## LaSi2/N-terminated diamond(111) contact
ML-r²SCAN with HSE06 band edges results
remark: this method failed a lab check
n-type Schottky barrier height: 1.0 eV

## amorphous As16Hf29S30Ag25
ML-r²SCAN+rVV10 results
remark: a learned potential made the glass
ΔEf: -0.8 eV atom⁻¹

## LaIr2/GaSb(001) contact
ML-DFT (r2SCAN) results
interfacial energy γ: 0.2 J m⁻²

## LuTcHCl6 (R3)
ML-r²SCAN+rVV10 results
CBM effective mass: 11 m_e

## 1L-MoS2/ZrSiSe
ML-r²SCAN+rVV10 results
unrelaxed work of separation W_sep: 0.3 J m⁻²

## Ti6Sb2P(11-21) surface (P-62m)
ML-r²SCAN+D4 results
surface formation energy: 1.6 J m⁻²

## InTa3O9 (P2_1/m)
ML-DFT (r2SCAN) results
valence-band hole effective mass: 3 m_e

## RhTaSe4 (P2/m)
ML-r²SCAN+rVV10 results
estimated VBM–CBM gap: 0.0 eV

## amorphous Si55S45
ML-r²SCAN+rVV10 results
remark: a learned potential made the glass
Young's modulus (Y): 37 GPa

## Hf7Zr7GePbO32 (P-1), (010) surface
ML-DFT (r2SCAN) results
ionization potential: 7.2 eV

## lanthanum scandate (Ibca)
ML-DFT (r2SCAN) results
remark: without LO-TO splitting
highest optical phonon frequency at Γ: 642 1/cm

## VPd2 on AlGaN2(10-10)
ML-r²SCAN with HSE06 band edges results
remark: this method failed a lab check
n-type Schottky barrier height: 1.8 eV

## Sr3AlGe3 (C2/m)
ML-r²SCAN+rVV10 results
estimated VBM–CBM gap: 0.0 eV

## CsAlTaSi2N5(01-12) surface (P3m1)
ML-DFT (r2SCAN) results
surface formation energy: 1.1 J m⁻²

## amorphous Ge31Se24Ti23In22
ML-DFT (r2SCAN) results
remark: a learned potential made the glass
static dielectric constant ε0: 25

## Ge7Ta4O24 (Pmmm)
ML-r²SCANh results
remark: without LO-TO splitting
highest optical phonon frequency at Γ: 934 1/cm